Estimated by a model fitted to DFT

Crystal & Method & Remark & Result \\
\hline
orthorhombic Ta$_5$B$_6$(010) deposited on tetragonal NbPd$_3$(112) & ML-r2SCAN+rVV10 & - & ideal work of separation (W$_{sep}$) 4.79 J/m2 \\
tetragonal Mo$_5$Si$_3$(100) deposited on tetragonal HfSiS(001) & ML-r2SCAN+rVV10 & - & ideal work of separation (W$_{sep}$) 2 J/m2 \\
tetragonal CrO$_2$(110) deposited on cubic NdMg$_2$(100) & ML-r2SCAN+rVV10 & - & ideal work of separation (W$_{sep}$) 3.61 J/m2 \\
MoN-terminated MoN(11$\bar{2}$0) with a V(110) overlayer & ML-r2SCAN+rVV10 & this method has passed no lab check, and failed one on pairs that react & separation work 5.26 J/m2 \\
rhombohedral Ti$_5$Al$_2$C$_3$(0001) deposited on orthorhombic Cr$_3$C(011) & ML-r2SCAN+rVV10 & - & ideal work of separation (W$_{sep}$) 4.59 J/m2 \\
Fmmm Cs2P3(111) on P63mc CdBr2(0001) & ML-r2SCAN+rVV10 & - & ideal work of separation (W$_{sep}$) 0.29 J/m2 \\
cubic TbAs(100) deposited on cubic YPd$_3$(111) & ML-r2SCAN+rVV10 & - & ideal work of separation (W$_{sep}$) 2.07 J/m2 \\
cubic TlCl(110) deposited on orthorhombic AlGaN$_2$(100) [wurtzite (11-20)] & ML-r2SCAN+rVV10 & - & ideal work of separation (W$_{sep}$) 0.62 J/m2 \\
tetragonal CaGeN$_2$(110) deposited on monoclinic HfSe$_3$(001) & ML-r2SCAN+rVV10 & - & ideal work of separation (W$_{sep}$) 0.38 J/m2 \\
cubic V(100) deposited on cubic C(100) & ML-r2SCAN+rVV10 & this method failed a lab check: work of separation & ideal work of separation (W$_{sep}$) 5.06 J/m2 \\
orthorhombic Ti$_2$Se(110) deposited on cubic Mo(110) & ML-r2SCAN+rVV10 & - & ideal work of separation (W$_{sep}$) 3.65 J/m2 \\
cubic PaAs(100) deposited on trigonal TiSe$_2$(0001) & ML-r2SCAN+rVV10 & - & ideal work of separation (W$_{sep}$) 1.18 J/m2 \\
hexagonal Ti$_2$GaN(10$\bar{1}$0) deposited on tetragonal CuInSe$_2$(101) & ML-r2SCAN+rVV10 & this method failed a lab check: work of separation & ideal work of separation (W$_{sep}$) 1.21 J/m2 \\
P21/c Pd7Se2(001) on P213 ZrOS(110) & ML-r2SCAN+rVV10 & this method failed a lab check: work of separation & ideal work of separation (W$_{sep}$) 1.49 J/m2 \\
Sb(0001) on Li2CO3(001) (zabuyelite structure) & ML-r2SCAN+rVV10 & this method failed a lab check: a work of adhesion's change between two substrates & separation work 0.23 J/m2 \\
W(100) (Pm$\bar{3}$n) deposited on orthorhombic Ag$_2$SiO$_3$(001) & ML-r2SCAN+rVV10 & this method failed a lab check: work of separation & ideal work of separation (W$_{sep}$) 3.2 J/m2 \\
hexagonal Hf(10$\bar{1}$0) deposited on orthorhombic OsP$_2$(010) & ML-r2SCAN+rVV10 & this method failed a lab check: work of separation & ideal work of separation (W$_{sep}$) 3.81 J/m2 \\
hexagonal MgMoN$_2$(0001) deposited on orthorhombic Ge$_2$ON$_2$(100) & ML-r2SCAN+rVV10 & - & ideal work of separation (W$_{sep}$) 3.23 J/m2 \\
hexagonal Ti$_3$Al(10$\bar{1}$0) deposited on cubic TiN(100) & ML-r2SCAN+rVV10 & - & ideal work of separation (W$_{sep}$) 3.16 J/m2 \\
orthorhombic YScO$_3$(001) deposited on tetragonal ZnF$_2$(100) & ML-r2SCAN+rVV10 & - & ideal work of separation (W$_{sep}$) 2.35 J/m2 \\
P4/mmm TiAl(001) on P-3m1 Sb2Te(0001) & ML-r2SCAN+rVV10 & - & ideal work of separation (W$_{sep}$) 2.67 J/m2 \\
Fm-3m ZrB12(100) on P4/nmm Ba2OTe(001) & ML-r2SCAN+rVV10 & this method failed a lab check: work of separation & ideal work of separation (W$_{sep}$) 1.09 J/m2 \\
cubic BaS(100) deposited on cubic ZnSe$_2$(100) & ML-r2SCAN+rVV10 & - & ideal work of separation (W$_{sep}$) 0.46 J/m2 \\
P63/mmc Na3As(0001) on Pnma SrCaSi(100) & ML-r2SCAN+rVV10 & - & ideal work of separation (W$_{sep}$) 0.98 J/m2 \\
trigonal Cs$_2$PtC$_2$(10$\bar{1}$0) deposited on monoclinic GdTaO$_4$(001) & ML-r2SCAN+rVV10 & - & ideal work of separation (W$_{sep}$) 0.49 J/m2 \\
Pnnm InS(010) on P-3m1 Ho2O2Se(0001) & ML-r2SCAN+rVV10 & - & ideal work of separation (W$_{sep}$) 0.55 J/m2 \\
cubic SmRh(100) deposited on tetragonal IrO$_2$(110) & ML-r2SCAN+rVV10 & - & ideal work of separation (W$_{sep}$) 4.73 J/m2 \\
Cmce CoGe2(110) on R-3 La4Ti3O12(01-12) & ML-r2SCAN+rVV10 & this method failed a lab check: work of separation & ideal work of separation (W$_{sep}$) 1.01 J/m2 \\
SnO$_2$(101) with an Al(111) overlayer & ML-r2SCAN+rVV10 & this method failed a lab check: a work of adhesion's change between two substrates & separation work 3.51 J/m2 \\
cubic CaF$_2$(110) deposited on orthorhombic CdP$_2$(110) & ML-r2SCAN+rVV10 & - & ideal work of separation (W$_{sep}$) 0.53 J/m2 \\
hexagonal Tm(10$\bar{1}$0) deposited on TiO$_2$(112) (I4$_1$/amd) & ML-r2SCAN+rVV10 & this method failed a lab check: work of separation & ideal work of separation (W$_{sep}$) 3.11 J/m2 \\
tetragonal WB(112) deposited on tetragonal Ni$_3$P(110) & ML-r2SCAN+rVV10 & - & ideal work of separation (W$_{sep}$) 3.39 J/m2 \\